Estimates from a network trained on simulations for known or invented materials.

crystal & method & remark & formation energy [eV/atom] \\
\hline
amorphous P67Ga33 oxide & ML-r2SCAN+rVV10 & a learned potential made the glass & -2.3 \\
amorphous C58B35H7 at 2.116 g/cm³ & ML-r2SCAN+rVV10 & a learned potential made the glass & 0.4 \\
amorphous Ge14Se61Te25 & ML-r2SCAN+rVV10 & a learned potential made the glass & 0.0 \\
melt-quenched amorphous Mg$_{0.83}$W$_{0.17}$O$_{0.656}$N$_{0.456}$ & ML-r2SCAN+rVV10 & a learned potential made the glass & -2.0 \\
amorphous Si79Ga21 oxide & ML-r2SCAN+rVV10 & a learned potential made the glass & -2.8 \\
melt-quenched amorphous 53.6Ga$_2$O$_3$-28.2B$_2$O$_3$-18.2TiO$_2$ (mol%) & ML-r2SCAN+rVV10 & a learned potential made the glass & -2.3 \\
melt-quenched amorphous 50.6ZnO-18.4Ga$_2$O$_3$-22.8SnO$_2$-8.2In$_2$O$_3$ (mol%) & ML-r2SCAN+rVV10 & a learned potential made the glass & -1.8 \\
melt-quenched amorphous Si$_{0.52}$Mg$_{0.3}$Li$_{0.18}$O$_{1.305}$N$_{0.083}$ & ML-r2SCAN+rVV10 & a learned potential made the glass & -2.8 \\
amorphous Zr97Mo3 oxide & ML-r2SCAN+rVV10 & a learned potential made the glass & -3.6 \\
amorphous Hf36B32Al20Y12 oxide & ML-r2SCAN+rVV10 & a learned potential made the glass & -3.3 \\
melt-quenched amorphous 82SiO$_2$-12TiO$_2$-6MgO (mol%) & ML-r2SCAN+rVV10 & a learned potential made the glass & -3.0 \\
amorphous Ga71P29 & ML-DFT (r2SCAN) & a learned potential made the glass & -0.1 \\
melt-quenched amorphous 68.2SnO$_2$-11.7In$_2$O$_3$-20.1SiO$_2$ (mol%) & ML-r2SCAN+rVV10 & a learned potential made the glass & -2.0 \\
amorphous W70Al22B8 at 2.290 g/cm³ & ML-r2SCAN+rVV10 & a learned potential made the glass & 0.4 \\
melt-quenched amorphous Ge$_{24}$S$_{40}$Te$_{36}$ & ML-r2SCAN+rVV10 & a learned potential made the glass & -0.1 \\
melt-quenched amorphous As$_{21}$Sb$_{19}$Te$_{28}$Se$_{32}$ & ML-r2SCAN+rVV10 & a learned potential made the glass & 0.0 \\
melt-quenched amorphous La$_{19}$In$_{19}$Te$_{62}$ & ML-r2SCAN+rVV10 & a learned potential made the glass & -0.8 \\
a-Fe$_{65}$B$_{15}$P$_{16}$Ga$_4$ & ML-DFT (r2SCAN) & a learned potential made the glass & -0.1 \\
melt-quenched amorphous 61ZrO$_2$-35HfO$_2$-4SiO$_2$ (mol%) & ML-r2SCAN+rVV10 & a learned potential made the glass & -3.7 \\
melt-quenched amorphous Ge$_{28}$Sb$_{37}$Te$_{35}$ & ML-r2SCAN+rVV10 & a learned potential made the glass & 0.1 \\
amorphous Ni50Nb28Zr16Ta6 oxide & ML-r2SCAN+rVV10 & a learned potential made the glass & -2.6 \\
amorphous In59Ga37W4 oxide & ML-r2SCAN+rVV10 & a learned potential made the glass & -1.9 \\
a-Co$_{84}$Nb$_{11}$Fe$_5$ & ML-DFT (r2SCAN) & a learned potential made the glass & 0.1 \\
melt-quenched amorphous 39.4Ta$_2$O$_5$-54MgO-6.6La$_2$O$_3$ (mol%) & ML-r2SCAN+rVV10 & a learned potential made the glass & -3.1 \\